Crystal & Theory & Interfacial separation [Å] \\
\hline
Cu(001) on Li2O(111) (antifluorite structure) & ML-r2SCAN+rVV10 & 2.3 \\